Surrogate-model predictions

## diamond cubic Si (Fd-3m), Zr on Si's site next to interstitial Ni
surrogate HSE06 results
remark: shallow levels aren't counted
(+/0) level relative to the valence band maximum: 0.22 eV

## ferroelectric orthorhombic HfO₂, Lu dopant on a Hf site paired with an O-on-Hf antisite defect
estimated HSE06 results
remark: shallow levels aren't counted
(+/0) level relative to the valence band maximum: 1.24 eV